Task: estimate the ML-r²SCAN shifted to the HSE06 gap result for orthorhombic MgO₂ [Pbca].
Answer: E_onset (direct absorption, α = 10/μm) 6.78 eV

Task: estimate the ML-r²SCAN+rVV10 shifted to the HSE06 gap result for triclinic K₂Gd₁₂Mn₂InCl₂₃ [P1̄].
Answer: E_onset (direct absorption, α = 10/μm) 1.43 eV